These calculated values have been blurred a little, so none is exact

Crystal, Symmetry, Case, Theory, Diffusion barrier (along [0 0 1]) [eV]
GeO2, P3121, "Cu migration by the interstitial mechanism, α-quartz, charge +1", approximate HSE06, 0.35